Q: What does ML-r2SCAN+U give for rhombohedral AlNaO₈V₃ in R-3m?
A: The estimated electronic band gap is 1.13 eV.

Q: What does ML-r2SCAN give for trigonal Cu₂DyErGe₄Lu₂Zn₂ in P3m1 (remark: 4f levels left out)?
A: The estimated electronic band gap is 0.00 eV.

Q: What does ML-r2SCAN give for MgZrOsSn in F-43m?
A: The estimated electronic band gap is 0.97 eV.

Task: estimate the ML-r2SCAN result for triclinic Ba₁₄C₁₆Sr₂Ti₂₁Zr₃ in P1.
Answer: estimated electronic band gap 0.00 eV